Estimates, from a fitted model

# ML-estimated refractive index
Cd<sub>3</sub>Te<sub>4</sub>Tl<sub>2</sub>: 3.27
K<sub>2</sub>NaFeF<sub>6</sub>: 1.43
FeCSF<sub>11</sub>: 1.35
CaCl<sub>2</sub>O<sub>6</sub>: 1.54
Ca2SiS4: 2.06
LiMnF<sub>3</sub>: 1.45
K<sub>3</sub>RbLiPbI<sub>7</sub>: 1.95
EuNaSeF: 2.04